# Output of a DFT surrogate for possibly hypothetical materials (not calculations)

CuGa (Pm-3m, no. 221), interstitial Cu diffusion, path: the easiest by ML-r2SCAN on a learned potential's paths → Em 0.1 eV